Estimated by a model fitted to DFT

When P63/mmc AuSn(0001) on Cmcm ZrSi2(010) is calculated with ML-r2SCAN+rVV10, the ideal work of separation (W$_{sep}$) is 2.88 J m⁻².
When a NiSi(111) (Pnma)/Pm(0001) (P6$_3$/mmc) junction is calculated with ML-r2SCAN+rVV10, the ideal work of separation (W$_{sep}$) is 3.44 J m⁻².
We ran ML-r2SCAN+rVV10 on a Sb$_2$S$_3$(101) (Pnma)/NaLuS$_2$(10$\bar{1}$4) (R$\bar{3}$m) junction and found that its ideal work of separation (W$_{sep}$) is 0.49 J m⁻².
We ran ML-r2SCAN+rVV10 on Pm-3m SrMg(100) on R-3 Y6WO12(11-20) (remark: this method failed a lab check: work of separation) and found that its ideal work of separation (W$_{sep}$) is 1.46 J m⁻².
We ran ML-r2SCAN+rVV10 on Pm-3m LaPb3(110) on F-43m InP(110) (remark: this method failed a lab check: work of separation) and found that its ideal work of separation (W$_{sep}$) is 1.1 J m⁻².
When an YCu$_5$(11$\bar{2}$1) (P6/mmm)/NaI(100) (Fm$\bar{3}$m) junction is calculated with ML-r2SCAN+rVV10 (remark: this method failed a lab check: work of separation), the ideal work of separation (W$_{sep}$) is 0.63 J m⁻².
When a ZnAl$_2$Se$_4$(001) (I$\bar{4}$)/CaGeN$_2$(001) (I$\bar{4}$2d) junction is calculated with ML-r2SCAN+rVV10, the ideal work of separation (W$_{sep}$) is 1.4 J m⁻².
When a Ti$_5$Si$_3$(10$\bar{1}$0) (P6$_3$/mcm)/DyH$_2$(110) (Fm$\bar{3}$m) junction is calculated with ML-r2SCAN+rVV10, the ideal work of separation (W$_{sep}$) is 2.44 J m⁻².
We ran ML-r2SCAN+rVV10 on a LuMg(100) (Pm$\bar{3}$m)/HfSiO$_4$(101) (I4$_1$/amd) junction (remark: this method failed a lab check: work of separation) and found that its ideal work of separation (W$_{sep}$) is 2.28 J m⁻².
We ran ML-r2SCAN+rVV10 on a Cr$_3$C$_2$(100) (Pnma)/NbIr(110) (P4/mmm) junction and found that its ideal work of separation (W$_{sep}$) is 5.52 J m⁻².
When a SrNbO$_3$(010) (Pnma)/Pt(110) (Fm$\bar{3}$m) junction is calculated with ML-r2SCAN+rVV10, the ideal work of separation (W$_{sep}$) is 3.1 J m⁻².
We ran ML-r2SCAN+rVV10 on a PbTi$_3$O$_7$(100) (P2$_1$/m)/Bi$_2$Te$_2$Se(0001) (R$\bar{3}$m) junction and found that its ideal work of separation (W$_{sep}$) is 0.29 J m⁻².
When an AlSb(100) (F$\bar{4}$3m)/HfPdSn(100) (F$\bar{4}$3m) junction is calculated with ML-r2SCAN+rVV10, the ideal work of separation (W$_{sep}$) is 2.55 J m⁻².
We ran ML-r2SCAN+rVV10 on a TiIr$_3$(100) (Pm$\bar{3}$m)/Nb$_3$Au(100) (Pm$\bar{3}$n) junction and found that its ideal work of separation (W$_{sep}$) is 5.32 J m⁻².
We ran ML-r2SCAN+rVV10 on a Pd$_2$Ge(11$\bar{2}$1) (P$\bar{6}$2m)/Ti$_3$Al(10$\bar{1}$0) (P6$_3$/mmc) junction and found that its ideal work of separation (W$_{sep}$) is 3.72 J m⁻².
When an Ir$_2$Si(100) (Pnma)/NaCl(100) (Fm$\bar{3}$m) junction is calculated with ML-r2SCAN+rVV10 (remark: this method failed a lab check: work of separation), the ideal work of separation (W$_{sep}$) is 0.73 J m⁻².
We ran ML-r2SCAN+rVV10 on a SiS$_2$(010) (Ibam)/Bi$_2$MoO$_6$(110) (Pca2$_1$) junction and found that its ideal work of separation (W$_{sep}$) is 0.24 J m⁻².
When a Mo$_2$C(010) (Pbcn)/Mo$_5$Si$_3$(110) (I4/mcm) junction is calculated with ML-r2SCAN+rVV10, the ideal work of separation (W$_{sep}$) is 4.34 J m⁻².
We ran ML-r2SCAN+rVV10 on a TaNi$_3$(010) (Pmmn)/CaTi$_2$O$_4$(010) (Cmcm) junction and found that its ideal work of separation (W$_{sep}$) is 2.94 J m⁻².
When a BiTi$_8$O$_7$(010) (Cmmm)/YSi$_2$(101) (I4$_1$/amd) junction is calculated with ML-r2SCAN+rVV10, the ideal work of separation (W$_{sep}$) is 1.57 J m⁻².
We ran ML-r2SCAN+rVV10 on Pnma Ir2Si(100) on Fm-3m Rh(100) and found that its ideal work of separation (W$_{sep}$) is 4.96 J m⁻².
We ran ML-r2SCAN+rVV10 on a BaH$_2$(001) (Pnma)/AcOBr(001) (P4/nmm) junction and found that its ideal work of separation (W$_{sep}$) is 0.24 J m⁻².
We ran ML-r2SCAN+rVV10 on a CaF$_2$(110) (Fm$\bar{3}$m)/KH(110) (Fm$\bar{3}$m) junction and found that its ideal work of separation (W$_{sep}$) is 0.97 J m⁻².
When a Ni$_2$Si(001) (Pnma)/LaRu$_2$(111) (Fd$\bar{3}$m) junction is calculated with ML-r2SCAN+rVV10, the ideal work of separation (W$_{sep}$) is 3.21 J m⁻².
We ran ML-r2SCAN+rVV10 on a Ta$_5$N$_6$(0001) (P6$_3$/mcm)/CdCN$_2$(01$\bar{1}$2) (R$\bar{3}$m) junction (remark: this method failed a lab check: work of separation) and found that its ideal work of separation (W$_{sep}$) is 2.11 J m⁻².
We ran ML-r2SCAN+rVV10 on P63/mmc AlTi4N3(0001) on P-3m1 MgO2H2(0001) (remark: this method failed a lab check: work of separation) and found that its ideal work of separation (W$_{sep}$) is 0.73 J m⁻².
We ran ML-r2SCAN+rVV10 on a HfMo$_2$(100) (Fd$\bar{3}$m)/Ga(001) (Cmce) junction and found that its ideal work of separation (W$_{sep}$) is 4.02 J m⁻².
When Cmcm ScSi(010) on P21/c MoO2(010) is calculated with ML-r2SCAN+rVV10, the ideal work of separation (W$_{sep}$) is 2.13 J m⁻².
We ran ML-r2SCAN+rVV10 on a Pt$_3$Si(11$\bar{1}$) (C2/m)/Si$_2$N$_2$O(100) (Cmc2$_1$) junction (remark: this method failed a lab check: work of separation) and found that its ideal work of separation (W$_{sep}$) is 2.71 J m⁻².
We ran ML-r2SCAN+rVV10 on Pm-3m LiTl(100) on R-3 Mo3Te4(01-12) and found that its ideal work of separation (W$_{sep}$) is 1.17 J m⁻².
When a MoP(10$\bar{1}$1) (P$\bar{6}$m2)/Ir(111) (Fm$\bar{3}$m) junction is calculated with ML-r2SCAN+rVV10, the ideal work of separation (W$_{sep}$) is 4.56 J m⁻².
When Fm-3m Rb2PtCl6(111) on P-3m1 BaMg2P2(0001) is calculated with ML-r2SCAN+rVV10, the ideal work of separation (W$_{sep}$) is 0.52 J m⁻².